Estimated by a model fitted to DFT

Q: What does ML-r²SCAN+rVV10 give for P4/mmm FeNi(100) on Pm-3m ScPt(110)?
A: The interfacial work of separation is 3.14 J m⁻².